Rough figures, taken from calculations and perturbed at random.

According to approximate HSE06, the interfacial segregation energy relative to bulk GaAs for Mg in place of Ga or In at the interface of In0.5Ga0.5P on GaAs(001) (1.56×10¹⁴ per cm²) equals about -0.2 eV.
Turning to a bilayer with tin monosulfide on top of bismuth telluroiodide (remark: unreliable, as it has next to no gap), the approximate r²SCAN+rVV10 with HSE06 band edges conduction band offset Ec(SnS) − Ec(BiTeI) amounts to 2.05 eV.
For the trap level Et − Ev (-3/-2) for a hafnium–vacancy defect pair (HfLa–VO) in A-lanthanum oxide, the approximate HSE06 value is about 4.98 eV.
This section concerns Al on Si's site next to interstitial Na in alpha-quartz SiO2 (P3221) (remark: the host may rearrange around Al_Si–Na_i(-2); some electrons of Al_Si–Na_i(-2) may be the host's own), whose trap level Et − Ev (-2/0) in approximate PBE0 is about 7.82 eV.
Approximate r²SCAN+rVV10 with HSE06 band edges | the germanium monosulfide (100)/titanium dioxide (101) [P42/mnm] heterojunction | conduction band offset Ec(GeS) − Ec(TiO2) | about 0.17 eV
This section concerns PtTe(0001) on an yttrium oxyfluoride (0001) substrate (remark: this method failed a lab check: a barrier's change between two metals on one substrate), whose barrier height ΦBp in approximate r²SCAN+rVV10 with HSE06 band edges is 2.49 eV.
The value we adopt for the approximate r2SCAN interfacial segregation energy relative to bulk GaAs of interstitial F at the In0.25Ga0.75As/GaAs(001) interface (0.78×10¹⁴ cm⁻²) is about -0.08 eV.
For In0.375Ga0.625As0.375Sb0.625/GaAs0.125Sb0.875 on GaSb(001), the valence band offset Ev(In0.375Ga0.625As0.375Sb0.625) − Ev(GaAs0.125Sb0.875) expected from approximate HSE06 with spin–orbit coupling is about -0.09 eV.
Method: approximate HSE06; property: Eb for neutral pair from neutral constituents (energy cost of separating the pair); structure: a beryllium–oxygen divacancy (VBe–VO) in bromellite (beryllium oxide); value: about 7.82 eV.
Applied to He_i migration in hexagonal molybdenum disulfide (P63/mmc, bulk 2H, q=0), approximate HSE06 gives the (0 0 1) in-plane migration barrier as 1.05 eV.
Entry for YbIn(110) grown on zirconium triselenide (001) (remark: this method failed a lab check: work of separation): approximate r²SCAN+rVV10 work of separation W_sep = 1.46 J/m².
This section concerns Fm-3m CeO2(111) on Pnma YCuS2(001), whose conduction band offset Ec(CeO2) − Ec(YCuS2) in approximate r²SCAN+rVV10 with HSE06 band edges is about -0.42 eV.
Question: For Be on Ga's site in beta-Ga2O3 (C2/m), what is the trap level Et − Ev (0/+1) in approximate r2SCAN? Answer: 0.1 eV.
At the approximate r²SCAN+rVV10 with HSE06 band edges level, the barrier height ΦBn for TbHg(111) on a bismuth telluride (0001) substrate (remark: this method failed a lab check: a barrier's change between two metals on one substrate; 4f levels left out) is about -0.63 eV.
